CaYAgTe3 (Cmcm)
functional: ML-HSE
predicted band-gap energy: 1.37 eV

C5SN5F7 (P-1)
functional: ML-HSE
predicted band-gap energy: 4.85 eV

Sr7ZnRu8F48 (P1)
functional: ML-HSE
predicted band-gap energy: 2.09 eV

SrMn3O4 (P-62c)
functional: ML-HSE
predicted band-gap energy: 2.32 eV